Surrogate-model predictions

formula, theory, remark, ideal work of separation [J m-2]
ZrAl3(001) (I4/mmm) on top of ScNi2(110) (Fd-3m), surrogate r²SCAN+rVV10, -, 4.07
Y(0001)/Al-terminated V2AlC(0001) interface, surrogate r²SCAN+rVV10, "this method has passed no lab check, and failed one on pairs that react", 2.75